Please note that all values here are machine-learned estimates of the indicated method's results, not actual calculations or measurements. Some random noise has been added.

[ML-estimated HSE06] The interstitial-to-cluster binding energy for the Li_i defect trapped by a cluster of two S substituted next to a vacancy in Ge (remark: all defects neutral) is 1.8 eV.
When the first-neighbour pair formed by an extra Ag atom between lattice sites and substitutional C on the Se site in zinc-blende ZnSe is treated with ML-estimated HSE06, the association energy (energy released on pairing, with all species neutral) is 2.4 eV.
Next is the interface between W(110) and B-ended aluminium diboride-type ScB2(11-21) containing F at a dose of 4.8e14 cm^-2 (remark: this method has passed no lab check, and failed one on pairs that react), where ML-estimated r2SCAN+rVV10 puts the work of adhesion (energy per area to part the interface into relaxed surfaces, leaving the impurity where the energy is lower) at 2.4 J/m².
Result for Au on the Ge sublattice and an extra Au atom between lattice sites on neighbouring sites in Ge (Fd-3m) (remark: all defects neutral), ML-estimated HSE06 level, pairwise binding energy: 0.9 eV.
ML-estimated HSE06 predicts the defect binding energy (pair and separate parts all uncharged, positive means bound) for the nearest-neighbour pair of Cu at a site normally held by Al and Te substituting for As in AlAs (F-43m) to be about 1.67 eV.
The ML-estimated HSE06 functional places the binding energy (drop in energy from two distant neutral defects to one neutral pair) for the nearest-neighbour pair of a single Sc interstitial and H at an interstitial site in SiGe (F-43m) at about 1.43 eV.
The ML-estimated HSE06 result for the interstitial-to-cluster binding energy of the defect in Si made by adding the Mo interstitial to the dopant-decorated vacancy Zn4V (remark: all defects neutral) is about 2.50 eV.
The ML-estimated r2SCAN+rVV10 result for the relaxed work of adhesion of V(110) deposited over Cl at 1/2 monolayer coverage on TeO2(101) (paratellurite structure) (remark: this method failed a lab check: a work of adhesion's change between two substrates) is 1.95 J/m2.
We report the ML-estimated r2SCAN+rVV10 relaxed separation energy per unit area for an overlayer of Pb(001) on RhSi(110) (FeSi structure) with 0.38 ML of P at the buried interface (remark: this method has passed no lab check, and failed one on pairs that react) as 0.9 J/m2.
In the case of S on the As sublattice and an empty As lattice site in adjacent positions in the In0.5Ga0.5As, with In and Ga in alternate (001) planes (the real alloy is mostly random) lattice, the defect-pair binding energy (all species neutral, positive for attraction) from ML-estimated HSE06 is about 0.91 eV.
In ML-estimated HSE06, the interstitial trapping energy (energy before capture minus energy after, neutral charge states throughout) associated with Cr at an interstitial site trapped by a dopant-vacancy complex of composition Zn2V in Ge is about 2.20 eV.
Q: What is the ML-estimated r2SCAN+rVV10 relaxed work of separation (cost per unit area of detaching the film, with the impurity on the more favourable face) for an overlayer of Rh(001) on LaScO3(100) (orthorhombic perovskite structure) with H at a coverage of 1/4 ML at the buried interface (remark: this method failed a lab check: a work of adhesion's change between two substrates)? A: 1.9 J/m².
